Estimated by a model fitted to DFT

1. bixbyite In2O3, Zr-on-In substitution adjacent to the Ba-on-In substitution: ML-predicted HSE06 binding energy (positive if they attract) (Ba_In(+1) + Zr_In(+1) → Ba_In–Zr_In(+2)) 0 eV